Estimated by a model fitted to DFT

* I41md NbP(101) on C2/c Lu2SiO5(10-1): ML-r2SCAN+rVV10 (remark: this method failed a lab check: work of separation) work of separation 1.07 J/m²
* ZnPdF₆(0001) (R3̄) with a MgCl₂(0001) (P3̄m1) overlayer: ML-r2SCAN+rVV10 work of separation 0.22 J/m²
* P-3m1 Ta2C(0001) on P-62m CaAgAs(10-10): ML-r2SCAN+rVV10 (remark: this method failed a lab check: work of separation) work of separation 3.15 J/m²
* TmNiSb(110) (F4̄3m) with a HfPdSn(110) (F4̄3m) overlayer: ML-r2SCAN+rVV10 work of separation 3.58 J/m²
* MgSiAs₂(100) (I4̄2d) with a PtS₂(0001) (P3̄m1) overlayer: ML-r2SCAN+rVV10 work of separation 0.49 J/m²
* P63/mmc Nb4AlC3(0001) on Fm-3m HfB12(100): ML-r2SCAN+rVV10 work of separation 4.84 J/m²
* IrO₂(101) (P4₂/mnm) with a MgAu(110) (Pm3̄m) overlayer: ML-r2SCAN+rVV10 work of separation 2.6 J/m²
* TaN(101̄0) (P6̄m2) with a ScAl₃(111) (Pm3̄m) overlayer: ML-r2SCAN+rVV10 work of separation 2.1 J/m²
* Cu(001)/Y-terminated YB₂(0001) stack: ML-r2SCAN+rVV10 (remark: this method has passed no lab check, and failed one on pairs that react) work of separation 2.81 J/m²
* Ba₂ZnBi₂(010) (Ibam) with a TaB(010) (Cmcm) overlayer: ML-r2SCAN+rVV10 (remark: this method failed a lab check: work of separation) work of separation 1.73 J/m²
* Fd-3m ZrMo2(100) on P42/mnm RuO2(101): ML-r2SCAN+rVV10 work of separation 5.19 J/m²
* Ca₄Al₆O₁₃(100) (I4̄3m) with a RuO₂(110) (P4₂/mnm) overlayer: ML-r2SCAN+rVV10 (remark: this method failed a lab check: work of separation) work of separation 1.03 J/m²
* LaCuOSe(101) (P4/nmm) with a Hf₂Ge(101) (I4/mcm) overlayer: ML-r2SCAN+rVV10 (remark: this method failed a lab check: work of separation) work of separation 1.78 J/m²
* Ca₂SiO₄(110) (Pnma) with a TaGe₂(101̄0) (P6₂22) overlayer: ML-r2SCAN+rVV10 (remark: this method failed a lab check: work of separation) work of separation 1.13 J/m²
* F-43m ZnS(110) on Pnma La2TiO5(001): ML-r2SCAN+rVV10 work of separation 1.34 J/m²
* LaLuO₃(001) (Pnma) with a CuAlO₂(011̄2) (R3̄m) overlayer: ML-r2SCAN+rVV10 work of separation 1.68 J/m²
* RhSi(100) (P2₁3) with an Al(110) (Fm3̄m) overlayer: ML-r2SCAN+rVV10 work of separation 2.25 J/m²
* HfSiS(001) (P4/nmm) with a Mo₂B(001) (I4/mcm) overlayer: ML-r2SCAN+rVV10 work of separation 2.83 J/m²
* W₂B(101) (I4/mcm) with a Ti₂GaN(101̄0) (P6₃/mmc) overlayer: ML-r2SCAN+rVV10 work of separation 2.83 J/m²
* Ti₂AlN(101̄0) (P6₃/mmc) with an YP(100) (Fm3̄m) overlayer: ML-r2SCAN+rVV10 work of separation 1.16 J/m²
* ZrTe(101̄0) (P6̄m2) with a Hf₃Si₂(111) (P4/mbm) overlayer: ML-r2SCAN+rVV10 work of separation 1.45 J/m²
* Cmcm LaRh(001) on P4/nmm AgLaOS(001): ML-r2SCAN+rVV10 (remark: this method failed a lab check: work of separation) work of separation 2.25 J/m²
* SiC₂N₄(100) (Pn3̄m) with a LaMg(110) (Pm3̄m) overlayer: ML-r2SCAN+rVV10 (remark: this method failed a lab check: work of separation) work of separation 2.22 J/m²
* AgI(110) (F4̄3m) with a Nb(100) (Im3̄m) overlayer: ML-r2SCAN+rVV10 (remark: this method failed a lab check: work of separation) work of separation 1.88 J/m²
* NaErS₂(101̄4) (R3̄m) with a Nb₄O₅(100) (P4₂/nmc) overlayer: ML-r2SCAN+rVV10 (remark: this method failed a lab check: work of separation) work of separation 1.61 J/m²
* B(011̄2) (R3̄m) with a MgTe₂(100) (Pa3̄) overlayer: ML-r2SCAN+rVV10 work of separation 2.04 J/m²
* Ag(111)/SrO(110) stack: ML-r2SCAN+rVV10 (remark: this method failed a lab check: a work of adhesion's change between two substrates) work of separation 1.02 J/m²
* Fm-3m Al(110) on P-3m1 Ge2As2Te5(0001): ML-r2SCAN+rVV10 (remark: this method failed a lab check: work of separation) work of separation 0.67 J/m²
* Fm-3m Co2MnSi(211) on F-43m CuCl(100): ML-r2SCAN+rVV10 (remark: this method failed a lab check: work of separation) work of separation 1.69 J/m²
* NaScO₂(0001) (R3̄m) with a Zr₅Si₃(101̄0) (P6₃/mcm) overlayer: ML-r2SCAN+rVV10 (remark: this method failed a lab check: work of separation) work of separation 0.66 J/m²
* HfB₂(112̄0) (P6/mmm) with a Ta₂C(011̄1) (P3̄m1) overlayer: ML-r2SCAN+rVV10 work of separation 4.39 J/m²
* Fm-3m Rb2S(110) on P-43m Cu3NbSe4(110): ML-r2SCAN+rVV10 work of separation 1.16 J/m²